Learned estimates of DFT results for materials that may not exist (not simulated directly).

crystal, method, remark, effective work function (EWF) [eV]
interface between crystalline Ti3Ru and a-ZrO2, ML-r²SCAN, a learned potential made the glass; this method failed a lab check, 3.62